Formula, Symmetry, System, Functional, Remark, Donor ionization energy (0/+) [eV]
Sr3Ti2O7, I4/mmm, Ta-for-Ti substitution, ML-DD-RSH-CAM, further charges may be stable, 0.23
W7MoSe16, P-6m2, interstitial H, ML-HSE, further charges may be stable, 0.35
AlZn12InSe6S9, P-1, Se-on-Zn antisite, ML-DD-RSH-CAM, further charges may be stable, 2.17
SrZn2MoN4, P4_12_12, C-for-N substitution, ML-HSE, further charges may be stable, 2.30
Al2SiTe, I-42d, Mo-for-Al substitution, ML-r2SCAN+rVV10 with HSE06 band edges, further charges may be stable, 1.07
K3AlAs2, P-1, F on As's site, ML-r2SCAN+rVV10 with HSE06 band edges, further charges may be stable, 0.25
ZnB2PdS5, P-1, Er on Pd's site, ML-HSE, further charges may be stable; 4f levels left out, 0.61
PtSi3As2, P1, Sn-for-As substitution, ML-r2SCAN with HSE06 band edges, further charges may be stable, 0.75
PbTi3O7, P2_1/m, interstitial H atom, ML-DD-RSH-CAM, further charges may be stable, 0.59
Ba4PdTi2O10, Cmce, interstitial H atom, ML-r2SCAN with HSE06 band edges, further charges may be stable, 1.07
Ba2Sr6LuNb4B3O24, Pmm2, interstitial H, ML-r2SCAN with HSE06 band edges, further charges may be stable, 0.44
CaCN2, R-3m, N vacancy, ML-HSE, further charges may be stable, 0.93
scandium orthoborate, R-3c, Zr-for-Sc substitution, ML-HSE, further charges may be stable, 0.93
Cu2HfTe2Se, C2/m, Nb on Hf's site, ML-HSE, further charges may be stable, 0.77
HgCd3Te4, P-43m, Sn on Cd's site, ML-r2SCAN+rVV10 with HSE06 band edges, further charges may be stable, 0.21
B3 beryllium telluride, -, Te-on-Be antisite, ML-r2SCAN+rVV10 with HSE06 band edges, further charges may be stable, 2.02
ZnIrF6, R-3, O-for-F substitution, ML-HSE, further charges may be stable, 2.19
Cd3TlO6, P-1, Cd self-interstitial, ML-r2SCAN with HSE06 band edges, further charges may be stable, 0.02
AgCd2GaSe4, I-42m, V on Ga's site, ML-HSE, further charges may be stable, 1.09
Th3CuSiSe7, P6_3, Ta-for-Th substitution, ML-DD-RSH-CAM, further charges may be stable, 1.18
SrFeSi, P-6m2, Si vacancy, ML-HSE, further charges may be stable, 0.57
Cu2SiSe3, Cc, Al-for-Si substitution, ML-r2SCAN with HSE06 band edges, further charges may be stable, 1.61
boron monoarsenide, F-43m, interstitial H atom, ML-HSE, further charges may be stable, 1.16
Si, P63/mmc, P on Si's site, ML-HSE, further charges may be stable, 0.03